Surrogate-model predictions

At the surrogate r²SCAN+rVV10 level, CdTe(110) [F-43m] on top of RbAu(110) [Pm-3m] shows a work of separation of 0.55 J/m². At the surrogate r²SCAN+rVV10 level, MgAu(110) [Pm-3m] on top of BaZnO2(10-10) [P3121] (remark: this method failed a lab check: work of separation) shows a work of separation of 1.41 J/m².